All values below are estimates from a machine-learned model of what the named method would give, not calculations or measurements. Some random noise has been added.

Evaluating the neutral-interstitial binding energy for the complex formed when an extra Cl atom between lattice sites joins a dopant-vacancy complex of composition S3V in Ge with estimated HSE06 gives 3.0 eV.
Entry for germanium containing an extra Ta atom between lattice sites attached to a vacancy decorated with one Bi on adjacent substitutional sites: estimated HSE06 trap binding energy (last interstitial only, all species neutral, positive if trapped) = 2.57 eV.
The predicted binding energy (energy released when two neutral defects form a neutral pair) for substitutional Cl on the Ge site next to Nb at a site normally held by Ge in germanium, using estimated HSE06, is about 1.5 eV.
As for the C_Si substitutional defect with Cr at a site normally held by Ge as its nearest neighbour in SiGe (F-43m), the pair binding energy (neutral charge states, negative if unbound) with estimated HSE06 comes out at 0.68 eV.
For an interstitial Al atom trapped by the dopant-decorated vacancy In3V in Si, the interstitial binding energy (relative to the existing neutral cluster and a distant neutral interstitial, positive if bound) at the estimated HSE06 level of theory is 2.2 eV.
The estimated HSE06 value of the neutral-interstitial binding energy for the complex formed when the Fe interstitial joins a vacant site bordered by three In in substitutional positions in Ge is 2.0 eV.
In this work, the pairwise binding energy for an interstitial Hf atom adjacent to interstitial Cu in SiGe, ordered as zinc blende (the real alloy is random) (remark: all defects neutral) at the estimated HSE06 level is about 1.0 eV.
Our estimated HSE06 estimate of the sequential binding energy (energy with which the preformed neutral cluster holds one further neutral interstitial) for the vacancy-centred As3V cluster in Ge after capturing an extra B atom between lattice sites is 3.94 eV.
Result for interstitial Ti and an extra Al atom between lattice sites on neighbouring sites in silicon, estimated HSE06 level, binding energy (separated minus paired, all defects neutral): 1.14 eV.
Within estimated HSE06, the binding energy (neutral pair relative to its separate neutral parts, positive if bound) for the Al_i defect and the Pt_Si substitutional defect in adjacent positions in the SiGe, ordered as zinc blende (the real alloy is random) lattice comes to 2.4 eV.
System: the complex formed when interstitial Zn joins a vacancy decorated with three N on adjacent substitutional sites in Si (Fd-3m) (remark: all defects neutral); functional: estimated HSE06; interstitial trapping energy: 2.9 eV.
